Machine-learning estimates, not calculations

Formula	Symmetry	Case	Functional	Result
beta-Ga2O3	C2/m	C interstitial paired with the vanadium interstitial	estimated hybrid DFT (HSE06)	E_bind for (C_i-vanadium_i)^{+4} from C_i^{+2} + vanadium_i^{+2} (energy cost of separating the pair) -1.1 eV
diamond cubic Si	#227	substitutional Ge next to a vanadium interstitial	surrogate HSE06	binding energy for neutral defects (positive means attraction) 0.03 eV
bixbyite In2O3	-	N replacing an O atom next to an extra, interstitial Na atom	estimated HSE06	defect-pair binding energy for N_O(-1) + Na_i(+1) → N_O–Na_i(0) 0.49 eV
α-Al2O3	R-3c	complex of a tin atom occupying an aluminum site and a vacancy on the oxygen site	ML-estimated HSE06	energy released by the reaction Sn_Al(-1) + v_O(0) → Sn_Al–v_O(-1) 1.88 eV